Machine-learning estimates, not calculations

compound; theory; remark; work of separation [J/m²]
Ir(110) [Fm-3m] on InSb(100) [F-43m]; surrogate r2SCAN+rVV10; this method failed a lab check: work of separation; 3.29
HfGeTe4(010) [Cmc21] on Li3N(10-10) [P6/mmm]; surrogate r2SCAN+rVV10; -; 0.4
TaIr3(110) [Pm-3m] on MgAu(110) [Pm-3m]; surrogate r2SCAN+rVV10; -; 3.53
ZnSe(110) [F-43m] on RbLaSe2(10-14) [R-3m]; surrogate r2SCAN+rVV10; -; 0.32